# Learned estimates of DFT results for materials that may not exist (not first-principles results)

[ML-DFT-PBEsol] Sc2O (I4_1/amd, #141), neutral V_O, O-rich growth conditions: ΔEf = 6.60 eV
[ML-DFT-HSE06] Be4P2S (R-3m, #166): estimated bandgap = 1.30 eV
[an ML model of a dielectric-dependent hybrid with spin–orbit coupling] junction between β-ScGaO3 and β-(Al0.375Ga0.625)2O3, pseudomorphic on β-Ga2O3(001) (remark: this method failed a lab check): barrier height for electrons going from β-ScGaO3 to β-Al0.75Ga1.25O3 = -0.40 eV
[ML-r2SCAN+rVV10] cubic zirconium nitride (100) grown on BaWO3(100) [Pm-3m] (remark: this method failed a lab check): separation work = 2.43 J/m2
[ML-DFT-r2SCAN] ScAg2Sb (P4/mmm, #123): estimated bandgap = 0.00 eV
[ML-DFT-r2SCAN] Sr3ZnIn6Sn3O19 (Cm): ion-clamped dielectric constant (r²SCAN) = 3.78
[ML-RPBE] (110)-oriented TiCo3 surface (Pm-3m, #221): RPBE ΔE_ads(*H) = -0.64 eV
[ML-r2SCAN with HSE06's shift] a-Zn–Ge–Te (32 at.% Zn, 17 at.% Ge and 51 at.% Te) (remark: a learned potential made the glass; this method failed a lab check): estimated band gap energy by the Tauc method = 0.96 eV
[ML-DFT-r2SCAN] B in Ni at 800 K: grain boundary segregation free energy = -1.59 eV
[ML-DFT-HSE06] scandium vanadate (ScVO4) (Aem2, #39), (120) slab, from the bulk band edges: E_vac − E_VBM = 8.91 eV
[ML-DFT-r2SCAN] Ti2In5 on ZnS(001): areal energy density of the interface = 0.48 J/m2
[ML-DFT-HSE06] RbLiF2 (C2/c): optical permittivity ε_opt = 1.96
[ML-r2SCAN+rVV10] Zn3AgTe4 (Imm2, #44), neutral V_Te, Te-rich growth conditions: ΔEf = 1.38 eV
[ML-DFT-r2SCAN] potassium metagallate (KGaO2) (R-3m, #166), (10-11) slab, from the bulk band edges: E_vac − E_VBM = 3.85 eV
[ML-DFT-r2SCAN] LiScNiPb (F-43m): hole effective mass mh* = 0.36 m0
[ML-HSE06 with spin–orbit coupling] junction between CdSeTe (62.5% Te) and cadmium telluride, pseudomorphic on CdTe(110) (remark: this method failed a lab check): barrier height for holes going from CdSe0.375Te0.625 to CdTe = -0.13 eV